Surrogate-model predictions

cubic TiIr3(100)/fcc Ni(111) by estimated r2SCAN+rVV10 → work of separation 5.22 J m⁻²
P-6m2 TaN(10-10) on Cmcm HfSi2(010) by estimated r2SCAN+rVV10 → work of separation 2.9 J m⁻²
Pm-3m VIr3(111) on Pnma YAlO3(110) by estimated r2SCAN+rVV10 (remark: this method failed a lab check: work of separation) → work of separation 1.86 J m⁻²
rhombohedral CaCO3(10-14)/hexagonal CaAgAs(10-10) by estimated r2SCAN+rVV10 → work of separation 0.87 J m⁻²
fcc Cu(111)/tetragonal HfO2(100) by estimated r2SCAN+rVV10 (remark: this method failed a lab check: work of separation) → work of separation 1.18 J m⁻²
tetragonal FePt(100)/anti-ThCr2Si2-type Gd2BiO2(101) by estimated r2SCAN+rVV10 → work of separation 2.64 J m⁻²
Al(111) in contact with WB(112) (α-MoB type) by estimated r2SCAN+rVV10 (remark: this method has passed no lab check, and failed one on pairs that react) → work of separation 2.93 J m⁻²
cubic Mg2Sn(110)/cubic CdTe(110) by estimated r2SCAN+rVV10 → work of separation 1.12 J m⁻²
cubic TbNiSb(100)/cubic PbTe(100) by estimated r2SCAN+rVV10 → work of separation 1.29 J m⁻²
Pm-3n Mo3Ge(100) on Immm V3B4(001) by estimated r2SCAN+rVV10 → work of separation 5.18 J m⁻²
hexagonal Hf5Ge3(10-10)/hexagonal Zr5Ge3(10-10) by estimated r2SCAN+rVV10 → work of separation 4.58 J m⁻²
tetragonal CoPt(101)/TiO2(101) (P42/mnm) by estimated r2SCAN+rVV10 (remark: this method failed a lab check: work of separation) → work of separation 1.72 J m⁻²
L21 Co2MnAl(100)/orthorhombic PdSe2(001) by estimated r2SCAN+rVV10 (remark: this method failed a lab check: work of separation) → work of separation 2.22 J m⁻²
orthorhombic IrSi(101)/AuCu3-type TmIn3(100) by estimated r2SCAN+rVV10 → work of separation 2.59 J m⁻²
cubic TiN(100)/orthorhombic V3B4(112) by estimated r2SCAN+rVV10 → work of separation 2.13 J m⁻²
ferroelectric orthorhombic ZrO2(100)/M-LiTa3O8(110) by estimated r2SCAN+rVV10 → work of separation 1.03 J m⁻²
bcc K(110)/cubic Y2O3(110) by estimated r2SCAN+rVV10 (remark: this method failed a lab check: work of separation) → work of separation 0.48 J m⁻²
cubic CaO(100)/M'-GdTaO4(010) by estimated r2SCAN+rVV10 → work of separation 0.74 J m⁻²
hexagonal NbAu2(10-11)/matlockite-type PbBrF(001) by estimated r2SCAN+rVV10 (remark: this method failed a lab check: work of separation) → work of separation 0.7 J m⁻²
cubic TiN(100)/monoclinic BaBiO3(10-1) by estimated r2SCAN+rVV10 (remark: this method failed a lab check: work of separation) → work of separation 2.81 J m⁻²
orthorhombic SrHfO3(101)/zinc-blende BeTe(100) by estimated r2SCAN+rVV10 → work of separation 1.91 J m⁻²
tetragonal NbP(001)/orthorhombic Ca2Si(100) by estimated r2SCAN+rVV10 (remark: this method failed a lab check: work of separation) → work of separation 1.96 J m⁻²
Pnma TiB(101) on Cmcm NiB(110) by estimated r2SCAN+rVV10 → work of separation 6.1 J m⁻²
hexagonal Mg(0001)/SiC(111)B (F-43m) by estimated r2SCAN+rVV10 (remark: this method failed a lab check: work of separation) → work of separation 2.93 J m⁻²
rhombohedral Bi(0001)/bcc Mo(100) by estimated r2SCAN+rVV10 → work of separation 2.57 J m⁻²
Pt(001) in contact with B-terminated TiB2(0001) (aluminium diboride type) by estimated r2SCAN+rVV10 (remark: this method has passed no lab check, and failed one on pairs that react) → work of separation 5.07 J m⁻²
cubic CoSi(100)/hexagonal SrAgP(10-12) by estimated r2SCAN+rVV10 (remark: this method failed a lab check: work of separation) → work of separation 1.74 J m⁻²
hexagonal Hf(0001)/hexagonal MoS2(0001) by estimated r2SCAN+rVV10 (remark: this method failed a lab check: work of separation) → work of separation 2.86 J m⁻²
A15 Nb3Te(110)/TaN(11-20) (P-62m) by estimated r2SCAN+rVV10 → work of separation 3.97 J m⁻²
tetragonal V5Si3(100)/cubic HoTe(100) by estimated r2SCAN+rVV10 → work of separation 2.16 J m⁻²
Fm-3m Ag(111) on P63/mmc AgCoO2(0001) by estimated r2SCAN+rVV10 (remark: this method failed a lab check: work of separation) → work of separation 2.12 J m⁻²
tetragonal RbN3(100)/orthorhombic FeP2(001) by estimated r2SCAN+rVV10 → work of separation 0.76 J m⁻²